{"formula": "In0.3125Ga0.6875P/Zn0.25Mg0.75S heterostructure (substrate: GaAs(001))", "xc": "ML-HSE06+SOC", "remark": "this method failed a lab check", "CBO (Zn0.25Mg0.75S − In0.3125Ga0.6875P) [eV]": 0.21}